Machine-learning estimates for possibly hypothetical materials (not first-principles results).

* rhombohedral ordered MgBr0.5Cl1.5 (R-3m), point defect S_Br, under the most favorable growth conditions for the defect: ML-r²SCAN+rVV10 with HSE06 band edges (remark: further charges may be stable) energy of formation for net charge 0 with the electron chemical potential at the VBM 1.75 eV
* triclinic WLi4O5 (P-1), point defect Nb_W, under the most favorable growth conditions for the defect: ML-r²SCAN with HSE06 band edges (remark: further charges may be stable) energy of formation for net charge 0 with the electron chemical potential at the VBM 1.69 eV